Machine-learning estimates, not calculations

cubic ZrRu(110)/orthorhombic Nd2S3(101) by estimated r²SCAN+rVV10 (remark: this method failed a lab check: work of separation) => work of separation 1.77 J/m²